Properties predicted by machine learning for known or invented materials (not first-principles results)

[ML-r2SCAN+rVV10] ordered Mg₀.₇₅Zn₀.₂₅Se (I-42m, #121), temperature: 300: mean lattice thermal conductivity with one isotope of each element at 300 K by the Boltzmann equation in r2SCAN = 15.4 W/(m K)